Neural-network predictions for materials that may not exist (not first-principles results).

Th₄AgHg (I422) was studied in ML-r²SCAN, where its energy of formation equals -0.12 eV per atom.

Within ML-r²SCAN+rVV10, the (310) facet of Ti₈Al (I4/mmm) is found to have a work function of 3.73 eV.

Mg2Mn9Si2 (I4/mcm) was studied in ML-r²SCAN, where its shear modulus equals 58 GPa.

Within ML-r²SCAN+rVV10, the Fe(110)/BN(110) (zinc blende structure) interface (remark: this method failed a lab check) is found to have a work of separation of 2.53 J/m².